Estimated by a model fitted to DFT

P42/mnm ZnF2(100)/P63/m Si3N4(11-20) / estimated r2SCAN+rVV10 / work of separation: 1.83 J/m²
Fm-3m HfN(100)/Cmcm Nb2B3(010) / estimated r2SCAN+rVV10 / work of separation: 5.28 J/m²
P63/mmc CuS(0001)/P63/mmc Ti2AlN(0001) / estimated r2SCAN+rVV10 / work of separation: 4.84 J/m²
P63/mcm Zr5Si3(0001) on Fm-3m NiSi2(111) / estimated r2SCAN+rVV10 / work of separation: 3.35 J/m²
TiAl-ended Ti3AlN(111) (antiperovskite type)/Ir(001) interface / estimated r2SCAN+rVV10 (remark: this method has passed no lab check, and failed one on pairs that react) / work of separation: 6.53 J/m²
Fm-3m Ir(111) on P4/mmm FePt(001) / estimated r2SCAN+rVV10 / work of separation: 5.51 J/m²
Fm-3m Pt(111)/Fm-3m ZrB12(111) / estimated r2SCAN+rVV10 / work of separation: 4.88 J/m²
Pm-3m PrMg(100)/P63/mmc Tb(10-10) / estimated r2SCAN+rVV10 / work of separation: 2.48 J/m²
P63/mmc Ru(10-10)/Immm CsS(011) / estimated r2SCAN+rVV10 (remark: this method failed a lab check: work of separation) / work of separation: 1.56 J/m²
P4/nmm LaOCl(001)/Pm-3m CsPbBr3(110) / estimated r2SCAN+rVV10 / work of separation: 0.27 J/m²
Fm-3m Pd(110)/Fm-3m Mg2Si(110) / estimated r2SCAN+rVV10 (remark: this method failed a lab check: work of separation) / work of separation: 3.68 J/m²
F-43m BeTe(110)/P63mc InN(11-20) / estimated r2SCAN+rVV10 / work of separation: 0.97 J/m²